Rough figures, taken from calculations and perturbed at random

- α-Al2O3 in R-3c, single Y atom replacing Al next to Ga substituting for Al: approximate HSE06 (remark: some electrons of Ga_Al(-2) may be the host's own) binding energy associated with Ga_Al(-2) + Y_Al(0) → Ga_Al–Y_Al(-2) 0.78 eV
- TaC, vacancy-mediated Ag_Ta (V_Ta partner), rock-salt: approximate r2SCAN (remark: The lowest form has the vacancy as far from the guest as the definition allows, so they may repel, and be kept together only by the definition) migration barrier (in all three dimensions) 4.39 eV
- cubic diamond (C), Be atom occupying a C site beside substitutional Be on the C sublattice: approximate HSE06 association energy for Be_C(0) + Be_C(0) → Be_C–Be_C(0) 3.36 eV
- 4H-SiC, 1NN complex of F on the C sublattice with N occupying one C site: approximate HSE06 transition level for 0/-1 relative to the VBM 3.24 eV
- hexagonal La2O3, nearest-neighbour configuration of one F atom in place of a host O atom and a vacancy left by a missing La atom: approximate HSE06 (remark: F_O–v_La can rearrange into a lower defect) binding energy (positive if they attract) (F_O(-1) + v_La(-3) → F_O–v_La(-4)) 0.25 eV
- monoclinic ZrO2, nearest-neighbor pair of the O vacancy and Sr in place of one Zr atom: approximate HSE06 0/-1 charge-state transition energy above the VBM 4.2 eV
- alpha-quartz SiO2 in P3221, N on the O sublattice as a nearest neighbour of the Mg_Si substitutional defect: approximate HSE06 (remark: Mg_Si–N_O can rearrange into a lower defect; the host may rearrange around Mg_Si(0)) pair binding energy (Mg_Si(0) + N_O(+1) → Mg_Si–N_O(+1)) 3.37 eV
- TiO2, +5 state of Sb_i, rutile: approximate HSE06 (remark: r2SCAN's barrier changed by -0.58 eV from the smaller supercell to the larger, so it may not be converged in the cell's size) diffusion barrier (within the (0 0 1) plane) 1.51 eV
- monoclinic HfO2 in P21/c, W replacing a Hf atom beside Mg at a Hf site: approximate HSE06 ε(0/-1) above the valence band maximum 3.41 eV
- h-BN, Si_B substitutional defect immediately neighbouring a vacancy left by a missing N atom: approximate HSE06 (remark: Si_B–v_N(0) has rearranged away from the named sites) transition level for 0/-1 relative to the VBM 4.3 eV
- wurtzite GaN, N monovacancy and P substituting for N side by side: approximate HSE06 charge-conserving binding energy for P_N(0) + v_N(+1) → P_N–v_N(+1) 0.06 eV
- β-Ga2O3, Fe_Ga substitutional defect adjacent to Ge on the Ga sublattice: approximate HSE06 binding energy (positive if they attract) (Fermi level at mid-gap) -0.09 eV
- wurtzite AlN, Y on Al's site next to a vacancy of N: approximate HSE06 binding energy evaluated at the conduction band's bottom 2.08 eV
- HfSiO4 in I41/amd, empty Hf lattice site paired with an empty O lattice site at nearest-neighbour distance: approximate HSE06 (remark: the host may rearrange around v_Hf–v_O(+3); v_Hf–v_O(+3) may not be converged; the host may rearrange around v_Hf(+1)) energy released by the reaction v_Hf(+1) + v_O(+2) → v_Hf–v_O(+3) 1.49 eV
- cubic Y2O3 in Ia-3, interstitial oxygen paired with interstitial oxygen: approximate HSE06 +2/+1 level, VBM-referenced 0.2 eV
- HfZrO4 in Pc, La on Hf's site next to Ti on Hf's site, an ordered alloy: approximate HSE06 binding energy (positive if they attract) (La_Hf(0) + Ti_Hf(0) → La_Hf–Ti_Hf(0)) 0.62 eV
- ZnTe, interstitial As atoms in the -1 charge state, zinc-blende: approximate r2SCAN activation energy for migration (in all three dimensions) 0.57 eV
- quartz-type GeO2, single Y atom replacing Ge immediately neighbouring one Hf atom in place of a host Ge atom: approximate HSE06 (remark: Hf_Ge–Y_Ge(0) is lower with its parts further apart; Y_Ge can rearrange into a lower defect) binding energy, neutral complex from neutral partners 0.24 eV
- diamond cubic Si, Ge occupying one Si site paired with the N_i defect at nearest-neighbour distance: approximate HSE06 transition level above valence band (0/-1) 1.24 eV
- rutile SnO2 in P42/mnm, F substituting for O paired with a single Ga atom replacing Sn at nearest-neighbour distance: approximate HSE06 transition level above valence band (+1/0) 0.49 eV
- zinc-blende InP in F-43m, nearest-neighbor pair of substitutional O on the P sublattice and O substituting for P: approximate HSE06 binding energy (positive if they attract) (Fermi level at the valence band's top) 0.07 eV
- ZnSe in F-43m, Li_int in charge state +1, zinc-blende: approximate r2SCAN activation energy for migration (in all three dimensions) 0.8 eV
- beta-Si3N4, nearest-neighbour configuration of the H_i defect and C substituting for N: approximate HSE06 transition level above valence band (+2/0) 0.09 eV
- SrTiO3 in I4/mcm, Cu migration by the interstitial mechanism, tetragonal, charge +1: approximate r2SCAN migration barrier (in all three dimensions) 1.14 eV
- bixbyite In2O3, Hf on the In site beside C substituting for O: approximate HSE06 (remark: C_O–Hf_In(+7) may not be converged; the host may rearrange around C_O–Hf_In(+5); C_O–Hf_In(+5) may not be converged) location of ε(+7/+5) above the valence band edge 0.74 eV
- BeO, Ni_int [0], wurtzite: approximate r2SCAN hopping barrier for long-range diffusion (within the (0 0 1) plane) 0.11 eV
- sinoite (Si2N2O), H at an interstitial site directly beside an empty O lattice site: approximate HSE06 (remark: the atom fills the vacancy) ε(+1/-1) referenced to the valence band edge 3.64 eV
- zinc-blende GaAs in F-43m, complex of selenium at an arsenic site and silicon at a gallium site: approximate HSE06 transition level for +2/0 relative to the VBM 0.59 eV